| Crystal | Symmetry | Theory | Result |
|---|---|---|---|
| hexagonal AuCuMn | No. 187 | ML-DFT (r2SCAN) | reflectance (λ = 633 nm) 56.7 % |
| tetragonal Ga5AgS8 | No. 111 | ML-DFT (r2SCAN) | high-frequency polarizability α_∞ 43.8 Å³ per formula unit |